Formula, Symmetry, System, Method, Surface energy per unit area [J/m²]
(11-20)-oriented Te6HgV2 surface, "P-62m, no. 189", -, ML-r2SCAN, 0.21
(110)-oriented Ca2MgRuO6 surface, "I4/m, no. 87", -, ML-r2SCAN, 1.12
(110)-oriented YHfRhIr surface, "F-43m, no. 216", -, ML-r2SCAN, 1.35
(011)-oriented NbCo2B surface, "P2_1/c, no. 14", -, ML-r2SCAN, 3.09
(31-2)-oriented Rh2Cu5 surface, "C2/m, no. 12", -, ML-r²SCAN+rVV10, 2.03
MnCuAu4, P4/mmm, (001) surface, ML-PBEsol, 1.22
AlCrSnO6, P42nm, (100) surface, ML-PBEsol, 0.97
(11-20)-oriented LiSc15C8 surface, "P3m1, no. 156", -, ML-r2SCAN, 1.34
(100)-oriented Si6Ir7Ge16 surface, "Fm-3m, no. 225", -, ML-r2SCAN, 1.11
(10-11)-oriented Al3BC3 surface, "R3c, no. 161", -, ML-r2SCAN, 1.89
(0001)-oriented Mg2NiAs2 surface, "P6_3/mmc, no. 194", -, ML-r²SCAN+rVV10, 0.79
(105)-oriented YSc2N3 surface, "Immm, no. 71", -, ML-r2SCAN, 1.29
(110)-oriented KGeSi2As3 surface, "C2/m, no. 12", -, ML-r2SCAN, 0.30
Pd3Ir4Ge4, I-43m, (100) surface, ML-r2SCAN, 1.56
(001)-oriented TiNb4Zn2Ca surface, "P4/mmm, no. 123", -, ML-r2SCAN, 0.77
(112)-oriented CaCd3Ti2Sn2O12 surface, "P1, no. 1", -, ML-r2SCAN, 1.27